# Predictions of a model fitted to DFT for possibly hypothetical materials

Task: estimate the ML-r2SCAN+rVV10 with HSE06 band edges result for Pd (001) deposited on baryte-type BaSO4 (001).
Answer: barrier height ΦBn 4.56 eV

Task: estimate the ML-r2SCAN+rVV10 with HSE06 band edges result for Al (111) deposited on Hf-terminated orthorhombic perovskite-type SrHfO3 (101).
Answer: barrier height ΦBn 1.87 eV

Q: What does ML-r2SCAN+rVV10 with HSE06 band edges give for Bi (0001) deposited on ZrO2 (111) (baddeleyite type)?
A: The barrier height ΦBn is 1.42 eV.

Q: What does ML-r2SCAN+rVV10 with HSE06 band edges give for Ti(0001) on K-ended KMgF3(001) (cubic perovskite structure)?
A: The barrier height ΦBn is 2.60 eV.

Q: What does ML-r2SCAN+rVV10 with HSE06 band edges give for CoAl (110) deposited on litharge-type SnO (001)?
A: The barrier height ΦBn is -0.23 eV.

Q: What does ML-r2SCAN+rVV10 with HSE06 band edges give for V (110) deposited on fluorite-type BaF2 (111)?
A: The barrier height ΦBn is 2.14 eV.

Task: estimate the ML-r2SCAN+rVV10 with HSE06 band edges result for Zn(0001) on In2O3(110) (bixbyite structure).
Answer: barrier height ΦBn -0.18 eV

Task: estimate the ML-r2SCAN+rVV10 with HSE06 band edges result for Zn (0001) deposited on La-terminated X1 oxyorthosilicate-type La2SiO5 (010).
Answer: barrier height ΦBn 2.29 eV

Q: What does ML-r2SCAN+rVV10 with HSE06 band edges give for Pd (001) deposited on rock salt-type KCl (110)?
A: The barrier height ΦBn is 2.85 eV.

Q: What does ML-r2SCAN+rVV10 with HSE06 band edges give for Ir (111) deposited on baryte-type BaSO4 (100)?
A: The barrier height ΦBn is 3.94 eV.

Task: estimate the ML-r2SCAN+rVV10 with HSE06 band edges result for CuAu (101) deposited on rock salt-type SrO (001).
Answer: barrier height ΦBn 2.77 eV

Task: estimate the ML-r2SCAN+rVV10 with HSE06 band edges result for Rh (001) deposited on Li-terminated γ-LiAlO2-type LiAlO2 (101).
Answer: barrier height ΦBn 2.84 eV

Q: What does ML-r2SCAN+rVV10 with HSE06 band edges give for CuZn (110) deposited on scheelite-type CaWO4 (001)?
A: The barrier height ΦBn is 1.20 eV.

Task: estimate the ML-r2SCAN+rVV10 with HSE06 band edges result for Al3Sc (111) deposited on TiO2 (110) (brookite type).
Answer: barrier height ΦBn 0.25 eV

Q: What does ML-r2SCAN+rVV10 with HSE06 band edges give for Pd (001) deposited on molybdite-type MoO3 (100)?
A: The barrier height ΦBn is 0.41 eV.

Q: What does ML-r2SCAN+rVV10 with HSE06 band edges give for Bi(0001) on BN(0001) (layered boron nitride structure)?
A: The barrier height ΦBn is 2.93 eV.